Rough figures, taken from calculations and perturbed at random.

This section concerns Ca migration by the interstitial mechanism in GaAs (F-43m, zinc-blende, charge +2), whose migration barrier (in all three dimensions) in approximate r2SCAN meta-GGA is 1.57 eV.
Approximate r²SCAN+rVV10 predicts the work of separation for ZrSiO4(110) covered by TaRu(101) (remark: this method failed a lab check: work of separation) to be about 2.02 J/m².
The upper bound on the migration barrier (in all three dimensions) that approximate r2SCAN meta-GGA assigns to Sn migration by the interstitial mechanism in InGaZnO4 (P2/m, ordered crystalline, charge +4) (remark: In r2SCAN a form with the displaced host atom further from the guest, or the host further rearranged, lies up to 0.9 eV below the lowest compact form) is 2.5 eV.
Entry for Fddd SrN6(001) on Fm-3m MgO(100): approximate r²SCAN+rVV10 with HSE06 band edges valence offset (film less substrate) = about -0.1 eV.
For the W_Hf-Y_Hf associate in monoclinic hafnium(IV) oxide (P21/c, No. 14), the lowest energy found relative to the nearest pair (charge +1, 4.54 Å apart) at the approximate r2SCAN meta-GGA level of theory is 0.22 eV.
Using approximate HSE06 hybrid DFT, we find that the migration barrier (within the (1 0 0) plane) for S diffusing interstitially in orthorhombic yttrium(III) fluoride (charge state -2) is 0.9 eV.
The approximate HSE06 hybrid DFT value of the binding energy (positive if they attract) (between neutral defects) for the S_O-F_i associate in alpha-quartz silicon(IV) oxide (P3221, No. 154) (remark: F_i can rearrange into a lower defect) is about 1.79 eV.
Within approximate r2SCAN meta-GGA, the partition energy (inside In0.25Ga0.75As less inside GaAs) for interstitial Cu at the In0.25Ga0.75As/GaAs(001) interface (1.56 x 10^14 cm^-2) comes to -0.3 eV.
The approximate r²SCAN with HSE06 band edges value of the hole barrier for the 6H-SiC(000-1)–TaSi2 interface (remark: this method failed its lab check) is 1.61 eV.
System: Ag(111)/Li2SiO3(100) (lithium metasilicate structure) (remark: this method failed a lab check: a work of adhesion's change between two substrates); functional: approximate r²SCAN+rVV10; work of separation: about 0.15 J/m².
Here the segregation energy (from the interior of Si) for B replacing Ge or Si at the interface between Si0.5Ge0.5 and the Si(111) substrate (1.95 x 10^14 cm^-2) (remark: the alloy is an ordered stand-in) is given by approximate HSE06 hybrid DFT as about -0.3 eV.
The approximate r2SCAN meta-GGA prediction for the unrelaxed work of separation of Pt3Ir on amorphous SiO2 (remark: a learned potential made the glass) is about 0.49 J/m².
If approximate r2SCAN meta-GGA is used for In incorporated on Al or Ga sites at the Al0.5Ga0.5As/GaAs(001) heterojunction interface (0.78 x 10^14 cm^-2), the resulting segregation energy (from the interior of GaAs) is about -0.03 eV.
Within the approximate HSE06 hybrid DFT approximation, the metastable transition level above valence band (+2/+1) for the Ti_In-V_O associate in bixbyite diindium trioxide (Ia-3, No. 206) takes the value about 2.1 eV.
In this work, the segregation energy (from the interior of Ge) for the Ge/Si(110) heterostructure with an interfacial Ge or Si atom replaced by Zn (1.59 x 10^14 cm^-2) at the approximate HSE06 hybrid DFT level is 0.1 eV.
If approximate r²SCAN (Ansatz, unrelaxed, k points: 4) is used for substitutional Al on Ge site 2, coordinated by 3 Ti, 2 Ge and 1 Si, in atomic layer 1 of the Si0.5Ge0.5/amorphous Ti0.50(Si,Ge)0.50 interface (sample 10), the resulting shift of the electron barrier is about 0.16 eV.
